ML estimates for possibly hypothetical materials (not calculations)

ML-r2SCAN meta-GGA gives glassy WCrB (atomic ratio W:Cr:B = 45:13:42) (remark: a learned potential made the glass) a density of 13.9 g/cm³.

ML-r2SCAN+rVV10 predicts that La3Sb3WS16 (C2/c) has a hole mass of 4 m_e.

ML-DD-RSH-CAM gives O vacancy in Sc2Ge2O7 (Fd-3m) (remark: further charges may be stable) a transition level above valence band (+1/0) of 4.4 eV.

ML-r2SCAN with HSE06 band edges gives a missing O atom in Na4Li6Mg2Hg3S4O6 (P-1) (at the allowed chemical potentials that minimize its formation energy) (remark: further charges may be stable) a formation energy with Fermi level in mid gap of 1.6 eV.